Estimates, from a fitted model

Columns: ML-estimated band gap [eV]; ML-estimated high-frequency dielectric constant; ML-estimated temperature of fusion [K]
Eu0.3Mn0.7O (europium manganese oxide) is 1.9 5.4 1768
RbCr2Ag5Te3Se3 is 0.55 10 982
Tm4GaSbS9 (space group Aea2) is 2.2 6.8 1447
AsZnS3 is 2.4 6.7 834
CsVSO6 is 2.5 3.1 876
KSmHgSe3 is 2.3 6.1 1201
Pr4Ti0.2Se2.8O4 is 1.7 6.5 1850
Y2MnSeO4 is 2.3 4.8 1845